Approximate values from a learned model for real and hypothetical materials.

[ML-r²SCAN+rVV10 with HSE06 band edges] monolayer SnS2 on Pb(111) (remark: this method failed a lab check): electron Schottky barrier = 0.16 eV
[ML-r²SCAN+rVV10 with HSE06 band edges] Sn(101)/ML WSi2N4 (remark: this method failed a lab check): electron Schottky barrier = 1.09 eV
[ML-r²SCAN+rVV10 with HSE06 band edges] monolayer MoSe2 on Pd(100) (remark: this method failed a lab check): electron Schottky barrier = 0.99 eV
[ML-r²SCAN+rVV10 with HSE06 band edges] IrO2(110)/ML α-In2Se3 (octahedral In down) (remark: this method failed a lab check): electron Schottky barrier = 0.13 eV
[ML-r²SCAN+rVV10 with HSE06 band edges] Ni(111)/ML MoTe2 (remark: this method failed a lab check): electron Schottky barrier = 0.71 eV
[ML-r²SCAN+rVV10 with HSE06 band edges] monolayer h-BN on Ir(111) (remark: this method failed a lab check): electron Schottky barrier = 3.76 eV
[ML-r²SCAN+rVV10 with HSE06 band edges] Pd(110)/ML SnO (remark: this method failed a lab check): electron Schottky barrier = 2.19 eV
[ML-r²SCAN+rVV10 with HSE06 band edges] AuIn2(111)/ML ZrNCl (remark: this method failed a lab check): electron Schottky barrier = 0.16 eV
[ML-r²SCAN+rVV10 with HSE06 band edges] Ta(111)/ML SnS (remark: this method failed a lab check): electron Schottky barrier = 0.95 eV
[ML-r²SCAN+rVV10 with HSE06 band edges] Pt(111)/ML PtTe2 (remark: this method failed a lab check): electron Schottky barrier = 1.02 eV
[ML-r²SCAN+rVV10 with HSE06 band edges] ZrN(100)/ML Bi2Te3 (remark: this method failed a lab check): electron Schottky barrier = -0.89 eV
[ML-r²SCAN+rVV10 with HSE06 band edges] TiC(100)/ML GaTe (remark: this method failed a lab check): electron Schottky barrier = 0.91 eV
[ML-r²SCAN+rVV10 with HSE06 band edges] TiC(100)/ML WSi2N4 (remark: this method failed a lab check): electron Schottky barrier = 1.39 eV
[ML-r²SCAN+rVV10 with HSE06 band edges] Al(100)/ML MoTe2 (remark: this method failed a lab check): electron Schottky barrier = 0.63 eV
[ML-r²SCAN+rVV10 with HSE06 band edges] Ti2CCl2/ML WSe2 (remark: this method failed a lab check): electron Schottky barrier = 1.25 eV
[ML-r²SCAN+rVV10 with HSE06 band edges] Ru(10-10)/ML antimonene (remark: this method failed a lab check): electron Schottky barrier = 0.96 eV
[ML-r²SCAN+rVV10 with HSE06 band edges] TaC(100)/ML SnSe2 (remark: this method failed a lab check): electron Schottky barrier = 0.02 eV
[ML-r²SCAN+rVV10 with HSE06 band edges] PdTe2/ML MoSSe (S side down) (remark: this method failed a lab check): electron Schottky barrier = 0.49 eV
[ML-r²SCAN+rVV10 with HSE06 band edges] VTe2/ML PbI2 (remark: this method failed a lab check): electron Schottky barrier = 0.61 eV
[ML-r²SCAN+rVV10 with HSE06 band edges] monolayer HfSe2 on Au(111) (remark: this method failed a lab check): electron Schottky barrier = 0.25 eV
[ML-r²SCAN+rVV10 with HSE06 band edges] NiTe2/ML h-BN (remark: this method failed a lab check): electron Schottky barrier = 3.41 eV
[ML-r²SCAN+rVV10 with HSE06 band edges] NbC(100)/ML Bi2Se3 (remark: this method failed a lab check): electron Schottky barrier = -0.89 eV
[ML-r²SCAN+rVV10 with HSE06 band edges] W(110)/ML arsenene (remark: this method failed a lab check): electron Schottky barrier = 0.88 eV
[ML-r²SCAN+rVV10 with HSE06 band edges] NiSi2(110)/ML InSe (remark: this method failed a lab check): electron Schottky barrier = 0.52 eV
[ML-r²SCAN+rVV10 with HSE06 band edges] monolayer Bi2Te3 on Sn(101) (remark: this method failed a lab check): electron Schottky barrier = -0.65 eV
[ML-r²SCAN+rVV10 with HSE06 band edges] monolayer WSSe (Se side down) on Mo(110) (remark: this method failed a lab check): electron Schottky barrier = 0.89 eV
[ML-r²SCAN+rVV10 with HSE06 band edges] HfSiS/ML ZrS2 (remark: this method failed a lab check): electron Schottky barrier = 0.26 eV
[ML-r²SCAN+rVV10 with HSE06 band edges] Ca2N/ML arsenene (remark: this method failed a lab check): electron Schottky barrier = 0.56 eV
[ML-r²SCAN+rVV10 with HSE06 band edges] RhTe2/ML SnS (remark: this method failed a lab check): electron Schottky barrier = 1.53 eV
[ML-r²SCAN+rVV10 with HSE06 band edges] AuIn2(111)/ML BiOBr (remark: this method failed a lab check): electron Schottky barrier = -0.41 eV
[ML-r²SCAN+rVV10 with HSE06 band edges] Co(0001)/ML PtTe2 (remark: this method failed a lab check): electron Schottky barrier = 0.92 eV
[ML-r²SCAN+rVV10 with HSE06 band edges] Ag(100)/ML SnSe (remark: this method failed a lab check): electron Schottky barrier = 0.58 eV